ML estimates.

[ML-DFT-r2SCAN] SrSc3Rh4 in P4/mmm: Poisson ratio = 0.329
[ML-DFT-r2SCAN] orthorhombic Mn3Nb4ReSi4 in No. 38: Poisson ratio = 0.247
[ML-r2SCAN+U] rhombohedral BeFeTi(PO4)3 in No. 161: Poisson ratio = 0.308
[ML-DFT-r2SCAN] monoclinic Ag4Pt2In3 in No. 12: Poisson ratio = 0.377
[ML-r2SCAN+rVV10] rhombohedral NbBSe in No. 166: Poisson ratio = 0.228
[ML-DFT-r2SCAN] rhombohedral Y4Sc4Al6IrRh in No. 160: Poisson ratio = 0.275
[ML-DFT-r2SCAN] Pd2PtSi in Fm-3m: Poisson ratio = 0.416
[ML-DFT-r2SCAN] CuCrTe2 in R-3m: Poisson ratio = 0.328
[ML-r2SCAN+rVV10] monoclinic Rb3GeSe3 in No. 12: Poisson ratio = 0.267
[ML-DFT-r2SCAN] cubic MgIrPtSn in No. 216: Poisson ratio = 0.415
[ML-DFT-r2SCAN] WCoPt2 in P63/mmc: Poisson ratio = 0.316
[ML-DFT-r2SCAN] trigonal lithium hexafluorostannate in No. 162: Poisson ratio = 0.242
[ML-DFT-r2SCAN] orthorhombic Y2IrPtSn4 in No. 38: Poisson ratio = 0.372
[ML-DFT-r2SCAN] tetragonal WPt9Sn2 in No. 123: Poisson ratio = 0.373
[ML-DFT-r2SCAN] monoclinic Sc5Fe in No. 12: Poisson ratio = 0.245
[ML-DFT-r2SCAN] orthorhombic NbCr2B4 in No. 71: Poisson ratio = 0.150
[ML-DFT-r2SCAN] rhombohedral Ba3SrCa44Al4 in No. 166: Poisson ratio = 0.260
[ML-DFT-r2SCAN] orthorhombic SrNi2O3 in No. 71: Poisson ratio = 0.290
[ML-DFT-r2SCAN] triclinic K4WO5 in No. 2: Poisson ratio = 0.287
[ML-DFT-r2SCAN] orthorhombic BaCaAu3 in No. 63: Poisson ratio = 0.333
[ML-DFT-r2SCAN] Au2InBi in R-3m: Poisson ratio = 0.398
[ML-DFT-r2SCAN] trigonal Sc2PtPd3Sn2 in No. 156: Poisson ratio = 0.349
[ML-DFT-r2SCAN] hexagonal Sc3Ti9Sn2Bi4 in No. 189: Poisson ratio = 0.287
[ML-DFT-r2SCAN] Y4Zr4Zn3Cu4Au in P21/m: Poisson ratio = 0.342
[ML-r2SCAN+rVV10] orthorhombic BaSc2S4 in No. 62: Poisson ratio = 0.262
[ML-DFT-r2SCAN] tetragonal Na2ReF7 in No. 125: Poisson ratio = 0.305
[ML-DFT-r2SCAN] triclinic PdTi5Se10 in No. 2: Poisson ratio = 0.260
[ML-DFT-r2SCAN] cubic HfIr7 in No. 225: Poisson ratio = 0.239
[ML-DFT-r2SCAN] Sc4ZnIn3 in P4/mmm: Poisson ratio = 0.280
[ML-DFT-r2SCAN] tetragonal CrPd15Sn4 in No. 123: Poisson ratio = 0.345
[ML-DFT-r2SCAN] trigonal Sr2CoNi4RhAu2 in No. 156: Poisson ratio = 0.321
[ML-DFT-r2SCAN] hexagonal Y5Ir3 in No. 193: Poisson ratio = 0.352